Surrogate-model predictions

## α-quartz GeO2 [P3121], 1NN complex of the Ca_Ge substitutional defect with a single Lu atom replacing Ge
estimated HSE06 results
neutral complex dissociation energy: 1.89 eV

## ZrO2 [P42/nmc], interstitial sodium diffusion, tetragonal, charge +1
ML-predicted HSE06 results
long-range migration barrier: 1.99 eV

## α-Al2O3 [R-3c], substitutional iron on the aluminum sublattice next to an aluminum vacancy
surrogate HSE06 results
remark: shallow levels aren't counted
0/-1 level, VBM-referenced: 1.28 eV

## monoclinic HfO2, nearest-neighbor pair of Si in place of one Hf atom and O on the Hf site
ML-predicted HSE06 results
neutral complex dissociation energy: 0.97 eV

## zinc-blende SiGe, O interstitial in the first coordination shell of W occupying one Si site, an ordered alloy
surrogate HSE06 results
binding energy for all-neutral constituents: 0.41 eV

## orthorhombic Si2N2O, N on O's site next to W on Si's site
ML-estimated HSE06 results
remark: shallow levels aren't counted
transition level above valence band (0/-1): 4.33 eV

## HfSiO4 [I41/amd], Al_Si substitution paired with I in place of one O atom
surrogate HSE06 results
binding energy of the pair in charge state 0: 0.87 eV

## zinc-blende GaAs [F-43m], Ge on the Ga site next to a Si_As substitution
estimated HSE06 results
neutral binding energy: 1.93 eV

## 4H-SiC, Te occupying one C site with an empty C lattice site as its nearest neighbour
ML-estimated HSE06 results
binding energy (positive if they attract) (Te_C(+1) + v_C(0) → Te_C–v_C(+1)): 2.7 eV

## rhombohedral LaAlO3, Co_int, q = +2
ML-estimated r2SCAN results
migration barrier: 2.42 eV

## C [Fd-3m], As migration by the vacancy mechanism, diamond-cubic, on C's site, paired with a vacancy of C, charge +2
ML-predicted r2SCAN results
migration barrier: 8.92 eV

## LiTaO3, Ge atom at an interstitial site in the +4 charge state, rhombohedral
ML-r2SCAN results
activation energy for migration: 2.76 eV

## CdTe [F-43m], Be migration by the vacancy mechanism, zinc-blende, on Cd's site, paired with a vacancy of Cd, charge -2
estimated HSE06 results
migration enthalpy: 1.6 eV

## HfZrO4 [Pc], Ge on Hf's site next to Si on Hf's site, an ordered alloy
ML-HSE06 results
remark: shallow levels aren't counted
ε(+1/0) above the valence band maximum: 0.96 eV

## α-quartz SiO2, nearest-neighbor pair of a Fe atom at an interstitial site and P substituting for O
estimated HSE06 results
binding energy (positive if they attract) (P_O(-1) + Fe_i(+1) → P_O–Fe_i(0)): 2.2 eV

## BN [F-43m], first-neighbour pair formed by a single C atom replacing B and the Ta_B substitutional defect
ML-predicted HSE06 results
binding energy of the pair in charge state +3: -1.2 eV

## Ga2O3 [C2/m], Si in interstitial configuration in charge state 0, β-phase
ML-estimated HSE06 results
diffusion barrier: 0.64 eV

## wurtzite ZnO [P63mc], nearest-neighbour pair of one C atom in an interstitial position and a single N atom replacing O
ML-predicted HSE06 results
binding energy with pair and constituents neutral: 1.92 eV

## bixbyite In2O3 [Ia-3], interstitial Cl atom and N on the O sublattice on neighbouring sites
surrogate HSE06 results
binding energy for E_F pinned at the host's own trapped hole's level: -1.32 eV

## crystalline InGaZnO4, with Ga and Zn ordered in rows, Zn-on-O substitution as a nearest neighbour of a single As atom replacing Ga
surrogate HSE06 results
remark: shallow levels aren't counted
(+6/+4) level measured from the valence band maximum: 0.7 eV

## tungstenite (WS2) [P63/mmc], complex of As at a W site and Ge on the W site
ML-HSE06 results
remark: shallow levels aren't counted
ε(-2/-3) − E_V: 1.19 eV

## wurtzite GaN [P63mc], Sn on Ga's site next to interstitial Li
estimated HSE06 results
binding energy (positive if they attract) (Sn_Ga(+1) + Li_i(+1) → Sn_Ga–Li_i(+2)): -0.45 eV

## YF3 [Pnma], Sb migration by the interstitial mechanism, orthorhombic, charge -1
ML-predicted r2SCAN results
energy barrier for diffusion (excluding formation): 0.71 eV

## zinc-blende ZnS, interstitial H atom as a nearest neighbour of interstitial Li
ML-predicted HSE06 results
binding energy evaluated at the conduction band's bottom: 0.77 eV